Estimated by a model fitted to DFT

Calculations on cubic BAs(110)/rhombohedral Ba₂PCl(0001) with surrogate r²SCAN+rVV10 yield a work of separation of 0.6 J/m². With surrogate r²SCAN+rVV10, we obtain for I4/mcm CuAl2(110) on Pm-3m CuAu3(111) a work of separation of 2.79 J/m². Calculations on tetragonal WSi₂(001)/fluorite-type NiSi₂(110) with surrogate r²SCAN+rVV10 yield a work of separation of 2.44 J/m². With surrogate r²SCAN+rVV10, we obtain for cubic LaSe(100)/cubic YMg(100) a work of separation of 1.16 J/m². Calculations on rutile IrO₂(100)/tetragonal Hf₃Te₂(001) with surrogate r²SCAN+rVV10 yield a work of separation of 0.55 J/m². Calculations on palmierite-type Sr₃V₂O₈(0001)/cubic SrTe(100) with surrogate r²SCAN+rVV10 yield a work of separation of 0.67 J/m². With surrogate r²SCAN+rVV10, we obtain for cubic CoSi(111)/M'-GdTaO₄(010) (remark: this method failed a lab check: work of separation) a work of separation of 1.16 J/m². Calculations on tetragonal W₂B(001)/L12 VRh₃(110) with surrogate r²SCAN+rVV10 yield a work of separation of 5.58 J/m². Calculations on I41/amd YSi2(101) on Fm-3m LiBr(100) with surrogate r²SCAN+rVV10 (remark: this method failed a lab check: work of separation) yield a work of separation of 0.62 J/m². Calculations on R-3m Bi2Te3(0001) on R-3m KErS2(10-14) with surrogate r²SCAN+rVV10 yield a work of separation of 0.31 J/m². Calculations on chalcopyrite MgGeP₂(101)/orthorhombic Na₃AgO₂(110) with surrogate r²SCAN+rVV10 yield a work of separation of 1.56 J/m². With surrogate r²SCAN+rVV10, we obtain for La(001) on a Sr-terminated SrMoO₃(001) (cubic perovskite type) substrate (remark: this method has passed no lab check, and failed one on pairs that react) a work of separation of 1.31 J/m². Calculations on I4/mmm ZrAl3(001) on Pm-3n Nb3Sn(100) with surrogate r²SCAN+rVV10 yield a work of separation of 3.13 J/m². With surrogate r²SCAN+rVV10, we obtain for Mo(110) on a TiSi(210) (FeB type) substrate (remark: this method has passed no lab check, and failed one on pairs that react) a work of separation of 4.12 J/m². Calculations on Ni(001) on B2O3(01−11) (trigonal boria structure) with surrogate r²SCAN+rVV10 (remark: this method failed a lab check: a work of adhesion's change between two substrates) yield a work of separation of 0.64 J/m². With surrogate r²SCAN+rVV10, we obtain for hexagonal K₃Sb(101̄1)/trigonal CaMg₂N₂(0001) a work of separation of 0.39 J/m². With surrogate r²SCAN+rVV10, we obtain for Fm-3m TaN(100) on C2/m Ni3Sn4(001) a work of separation of 2.4 J/m². With surrogate r²SCAN+rVV10, we obtain for R-3m KLaO2(10-14) on I4/mmm Sr2TiO4(001) a work of separation of 1.51 J/m². With surrogate r²SCAN+rVV10, we obtain for monoclinic TaAs₂(201̄)/bcc Cr(110) a work of separation of 3.24 J/m². With surrogate r²SCAN+rVV10, we obtain for Cd(0001) on a MoB(112) (α-MoB type) substrate (remark: this method has passed no lab check, and failed one on pairs that react) a work of separation of 1.86 J/m². With surrogate r²SCAN+rVV10, we obtain for cubic VH₂(111)/cubic LaPb₃(111) a work of separation of 1.35 J/m². Calculations on orthorhombic HfSi₂(021)/monoclinic TaAs₂(201̄) with surrogate r²SCAN+rVV10 yield a work of separation of 1.84 J/m². Calculations on cubic SrTl(100)/fcc Ag(100) with surrogate r²SCAN+rVV10 yield a work of separation of 1.88 J/m². Calculations on marcasite-type NiSb₂(010)/monoclinic Ba₂ZnO₃(001) with surrogate r²SCAN+rVV10 (remark: this method failed a lab check: work of separation) yield a work of separation of 0.99 J/m².